ML estimates for known or invented materials (not simulated directly):

ML-r²SCAN+rVV10 run on C2H6Te6Sr (P212121) finished: ΔH_f = -0.26 eV atom⁻¹
ML-r2SCAN meta-GGA run on AlS (aluminum sulfide) (Pnnm) finished: ΔH_f = -0.96 eV atom⁻¹